Machine-learning estimates (not first-principles results)

Calculations on a (010) slab of tin monoxide [Cmcm, no. 63] with ML-r2SCAN+rVV10 yield a surface energy of 0.19 J/m². With ML-r2SCAN+rVV10 with HSE06 band edges, we obtain for a vacancy on the P sublattice (V_{P}) in LiCaP [Imm2, no. 44] (under the most favorable growth conditions for the defect) (remark: further charges may be stable) a defect formation energy E^f for a mid-gap Fermi level of 0.33 eV. Calculations on ordered ZnTe0.8S0.2 [P3m1, no. 156] with ML-r2SCAN meta-GGA yield a B0 of 53 GPa. With ML-r2SCAN+U, we obtain for a (201) slab of Ti3GeO8 [P-4m2, no. 115] (from the bulk band edges) an ionization potential of 7.57 eV. Calculations on amorphous As42S47Se11 with ML-r2SCAN+rVV10 (remark: a learned potential made the glass) yield a modulus of elasticity of 14.8 GPa. With ML-r2SCAN+rVV10, we obtain for a (010) slab of ordered CdS0.75Se0.25 [Pmn21, no. 31] an ionization potential of 6.15 eV. With ML-HSE06 hybrid DFT, we obtain for RbSI [R-3] an estimated band-gap energy of 3.26 eV. With ML-r2SCAN meta-GGA, we obtain for Ca4Mg4InGa4Ag3 [Fmm2, no. 42] an enthalpy of formation of -0.35 eV atom⁻¹. With ML-r2SCAN meta-GGA, we obtain for a (111) slab of Sr3Ga8Ni4Ru2 [Im-3m, no. 229] a surface energy of 1.08 J/m². With ML-r2SCAN+rVV10, we obtain for Rb7Na14Be3As9 [P-1, no. 2] an estimated band-gap energy of 1.06 eV. With ML-r2SCAN+rVV10 with HSE06 band edges, we obtain for the AlGa3N4 (010) [wurtzite (11-20)]/MoSe2 (0001) heterojunction, fit 2 a band offset VBM(AlGa3N4) − VBM(MoSe2) of -1.04 eV. Calculations on ZnSe0.6875Te0.3125/Al0.1875Ga0.8125As0.625P0.375 on GaAs(001) with ML-HSE06 + spin-orbit coupling (remark: this method failed a lab check) yield a band offset VBM(ZnSe0.6875Te0.3125) − VBM(Al0.1875Ga0.8125As0.625P0.375) of -0.14 eV. Calculations on Sn-doped Au at 700 K with ML-r2SCAN meta-GGA yield a GB segregation free energy of -0.32 eV. With ML-r2SCAN+rVV10, we obtain for amorphous Ge52S29Te19 (remark: a learned potential made the glass) an energy of formation from the elements of -0.05 eV atom⁻¹. With ML-r2SCAN+rVV10 with HSE06 band edges, we obtain for the RuAl (110)/ZnTiO3 (10−14) interface a ΦBn of 1.38 eV. Calculations on a Co atom occupying a Sc lattice site (Co_{Sc}) in YScSe3 [C2/m, no. 12] with ML-r2SCAN+rVV10 with HSE06 band edges (remark: further charges may be stable) yield a trap level Et − Ev (-/0) of 0.51 eV. With ML-r2SCAN meta-GGA, we obtain for a (01-11) slab of Ge3B7As3N7 [P3, no. 143] (from the bulk band edges) an ionization potential of 5.22 eV. With ML-r2SCAN with HSE06's shift, we obtain for amorphous 75HfO2-14.4La2O3-10.6Ta2O5 (mol%) (remark: a learned potential made the glass; this method failed a lab check) an estimated band gap energy by the Tauc method of 5.16 eV. Calculations on BL NiCl3 with ML-r2SCAN+rVV10 (remark: this method failed a lab check) yield a work of separation of 0.229 J/m². Calculations on Mg3BeS4 [R3m, no. 160] with ML-r2SCAN meta-GGA yield an electronic dielectric permittivity εel (r2SCAN meta-GGA) of 4.04. With ML-r2SCAN meta-GGA, we obtain for SrGe(PO4)2 [P-1] (remark: without LO-TO splitting) a highest-frequency Γ mode without LO–TO splitting of 1207 1/cm. Calculations on the interface of BaxPb1−xZrO3 (x = 0.5) with SrxPb1−xHfO3 (x = 0.5), pseudomorphic on BaSn0.5Ti0.5O3(001) with an ML model of a dielectric-dependent hybrid + spin-orbit coupling (remark: this method failed a lab check) yield a band offset VBM(Ba0.5Pb0.5ZrO3) − VBM(Sr0.5Pb0.5HfO3) of -0.15 eV. Calculations on the nickel–germanium anti-site defect pair in Ba3Ni8Ge3 [Pnnm, no. 58] (charge: 0) with ML-r2SCAN meta-GGA yield an antisite pair formation energy (nearby sites) of 1.18 eV. Calculations on Li6Mn2O [Fm-3m, no. 225] with ML-r2SCAN meta-GGA yield a modulus of rigidity of 22.1 GPa. Calculations on the (001) surface of Y2FeAl8 [P4/mmm] with ML-r2SCAN meta-GGA yield a surface energy of 1.35 J/m². Calculations on a (0001) slab of NaDyF4 [P3, no. 143] with ML-r2SCAN meta-GGA (remark: 4f levels left out) yield an ionization potential of 8.53 eV. With ML-r2SCAN meta-GGA, we obtain for a neutral vacancy on the Ni sublattice (V_{Ni}) in La2Ni2O5 [Pbam, no. 55] (Ni-rich limit) a defect formation energy of 2.08 eV. Calculations on the interface of β-AlInxGa1−xO3 (x = 0.5) with β-AlGaO3, pseudomorphic on β-AlIn0.5Ga0.5O3(−201) with an ML model of a dielectric-dependent hybrid + spin-orbit coupling (remark: this method failed a lab check) yield a band offset VBM(β-AlIn0.5Ga0.5O3) − VBM(β-AlGaO3) of 0.31 eV. With ML-r2SCAN meta-GGA, we obtain for a (31-1) slab of Y4Sb3Au [C2/m, no. 12] a work function of 3.76 eV. With ML-r2SCAN meta-GGA, we obtain for a dilute Ge impurity in rhenium [P63/mmc, no. 194] a solution energy referenced to the solute's elemental chemical potential of 0.62 eV. Calculations on Na2BeBr4 [Pnma, no. 62] with ML-DD-r2SCANH yield an estimated band-gap energy of 7.92 eV. With ML-r2SCAN with HSE06's shift, we obtain for amorphous 80ZrO2-20BaO (mol%) (remark: a learned potential made the glass; this method failed a lab check) an estimated band gap energy by the Tauc method of 5.22 eV.